Surrogate-model predictions

SiC (P63mc), Ta migration by the vacancy mechanism, 4H, on Si's site, paired with a vacancy of Si, charge -2
functional: ML-predicted HSE06
migration barrier: 3.54 eV